Machine-learning estimates, not calculations

At the estimated HSE06 level, a nearest-neighbor pair of O on the Si site and a Bi atom occupying a Si site in silicon shows a binding energy (positive if they attract) (Bi_Si(+1) + O_Si(0) → Bi_Si–O_Si(+1)) of 1.49 eV. At the surrogate HSE06 level, I substituting Si and migrating via a Si vacancy with charge +3 in SiC (3C) shows a diffusion barrier of 6.79 eV. At the ML-estimated HSE06 level, a single Ag atom replacing Hf in the first coordination shell of Ti on the Hf sublattice in monoclinic HfO2 (remark: shallow levels aren't counted) shows a 0/-1 level relative to the VBM of 0.84 eV. According to estimated HSE06, a complex of lithium replacing a gallium atom and substitutional tungsten on the gallium sublattice in wurtzite GaN [P63mc] (remark: shallow levels aren't counted) has a ε(+1/0) − E_V of 2.15 eV. According to ML-HSE06, a complex of a single Al vacancy and a single Al vacancy at nearest-neighbour separation in sapphire (Al2O3) has a defect-pair binding energy for v_Al(-2) + v_Al(-1) → v_Al–v_Al(-3) of 0.58 eV.